Source of all values: a machine-learned model estimating the named method's output, not calculations or measurements. Some random noise has been added.

The estimated DFT (r2SCAN) data give the dopant segregation energy (best interface site relative to the semiconductor interior, negative if the interface is preferred) for the W_i defect at the interface of Hf2Ga3 (relaxed from COD 1522706) on Ge(111) (remark: an idealized interface) as about -3.4 eV.
Modelling an extra F atom between lattice sites at the junction of VIr (relaxed from COD 2310206) and Si(111) (remark: an idealized interface) with estimated DFT (r2SCAN), one finds that the interface segregation energy is -1.6 eV.
Note that the estimated DFT (r2SCAN) dopant segregation energy (best interface site relative to the semiconductor interior, negative if the interface is preferred) for In on a host lattice site at the interface between Sr (fcc) and SiGe(100) (remark: an idealized interface) is about -1.33 eV.
The estimated DFT (r2SCAN) result for the interfacial dopant segregation energy of N occupying one Si site at the Si(110) face beneath a layer of Ni3Ge (remark: an idealized interface) is about -3.1 eV.
Estimated DFT (r2SCAN) predicts the segregation energy per atom (most stable interface position minus a position inside the semiconductor) for Zn at a site normally held by Si at the junction of TiB (relaxed from COD 9008946) and Si(100) (remark: an idealized interface) to be about -1.8 eV.
Going by estimated DFT (r2SCAN), the bulk-to-interface transfer energy (dopant energy at the best interface site minus that in the semiconductor) for a single Ga atom replacing Si at the interface that SiGe(100) forms with AuGa2 (remark: an idealized interface) should be about -0.6 eV.
Within the estimated DFT (r2SCAN) approximation, the bulk-to-interface segregation energy for interstitial Ni at the interface between a-Sc0.9Hf0.1O1.55 and Si(100) (remark: an idealized interface; a learned potential made the glass) takes the value -0.18 eV.
What does estimated DFT (r2SCAN) give for the interface segregation energy of an interstitial Co atom at the boundary between Si(111) and a film of Lu (remark: an idealized interface)? -2.3 eV.
The value we adopt for the estimated DFT (r2SCAN) interfacial segregation energy of Mn at an interstitial site at the interface of Ge(110) with an overlayer of YNi (remark: an idealized interface) is -2.6 eV.
